Surrogate-model predictions

With ML-estimated r²SCAN+rVV10, we obtain for the lithium bromide (100)/tetragonal barium titanate (110) interface a work of separation of 0.67 J m⁻².

With ML-estimated r²SCAN+rVV10, we obtain for the Y2BiO2(101)/molybdenum digermanide (001) interface a work of separation of 1.55 J m⁻².

With ML-estimated r²SCAN+rVV10, we obtain for the rhodium(100)/bismuth oxyselenide (112) interface (remark: this method failed a lab check: work of separation) a work of separation of 2.14 J m⁻².

Calculations on Fm-3m HfC(100) on Pmn21 Cu3PSe4(110) with ML-estimated r²SCAN+rVV10 (remark: this method failed a lab check: work of separation) yield a work of separation of 1.15 J m⁻².

With ML-estimated r²SCAN+rVV10, we obtain for a film of molybdenum(110) on Si-ended caesium chloride-type ruthenium monosilicide (111) (remark: this method has passed no lab check, and failed one on pairs that react) a work of separation of 4.26 J m⁻².

With ML-estimated r²SCAN+rVV10, we obtain for the iron(110)/barium calcium tungstate (001) interface (remark: this method failed a lab check: work of separation) a work of separation of 1.29 J m⁻².

Calculations on P4/mmm PdHg(110) on P6/mmm YCo5(10-10) with ML-estimated r²SCAN+rVV10 yield a work of separation of 2.79 J m⁻².

With ML-estimated r²SCAN+rVV10, we obtain for the aluminum phosphide (110)/barium fluoride (110) interface a work of separation of 0.85 J m⁻².

Calculations on the chromium dioxide (100)/LaNi2(110) interface with ML-estimated r²SCAN+rVV10 yield a work of separation of 3.82 J m⁻².

Calculations on the magnesium ditelluride (100)/K2PtS2(001) interface with ML-estimated r²SCAN+rVV10 yield a work of separation of 0.32 J m⁻².

With ML-estimated r²SCAN+rVV10, we obtain for the MgAu(110)/SrZn2P2(0001) interface (remark: this method failed a lab check: work of separation) a work of separation of 1.11 J m⁻².

With ML-estimated r²SCAN+rVV10, we obtain for the RbTmO2(10-11)/RbSmO2(10-11) interface a work of separation of 0.78 J m⁻².